Estimated by a model fitted to DFT

B(01-12) on ZnO2H2(101) by estimated r2SCAN+rVV10 → interface separation energy 1.9 J/m²
C2/m TiO(001) on Pm-3m FeNi3(100) by estimated r2SCAN+rVV10 → interface separation energy 3.5 J/m²
SiTe2(0001) on Ni2Si(001) by estimated r2SCAN+rVV10 → interface separation energy 1.6 J/m²
Co2AlSi2(0001) on ScAl3C3(0001) by estimated r2SCAN+rVV10 (remark: this method failed a lab check: work of separation) → interface separation energy 1.9 J/m²
TiIr3(111) on PdSb2(111) by estimated r2SCAN+rVV10 → interface separation energy 2.9 J/m²
Co2FeSi(110) on Ag(100) by estimated r2SCAN+rVV10 → interface separation energy 2.6 J/m²
R-3m HgIn(01-12) on I-42d SiO2(101) by estimated r2SCAN+rVV10 (remark: this method failed a lab check: work of separation) → interface separation energy 1.5 J/m²
Hf(0001) on AlAs(110) by estimated r2SCAN+rVV10 (remark: this method failed a lab check: work of separation) → interface separation energy 2.5 J/m²
ScPt3(100) on RbCl(110) by estimated r2SCAN+rVV10 (remark: this method failed a lab check: work of separation) → interface separation energy 0.5 J/m²
Ta2N(10-10) on Ta2Te3(20-1) by estimated r2SCAN+rVV10 → interface separation energy 1.5 J/m²
ScPt3(100) on TaON(111) by estimated r2SCAN+rVV10 (remark: this method failed a lab check: work of separation) → interface separation energy 2.2 J/m²
FeCo(110) on BaAu2P4(001) by estimated r2SCAN+rVV10 (remark: this method failed a lab check: work of separation) → interface separation energy 3 J/m²
ZrTe(10-11) on TiO2(100) (P4_2/mnm) by estimated r2SCAN+rVV10 (remark: this method failed a lab check: work of separation) → interface separation energy 1.7 J/m²
I4/mcm Mo5Si3(100) on Pmmn TaNi3(010) by estimated r2SCAN+rVV10 → interface separation energy 5.3 J/m²
HfGeO4(001) on CdO(100) by estimated r2SCAN+rVV10 → interface separation energy 0.9 J/m²
P63/mmc Re(0001) on P4/nmm LaCuOS(101) by estimated r2SCAN+rVV10 (remark: this method failed a lab check: work of separation) → interface separation energy 1.9 J/m²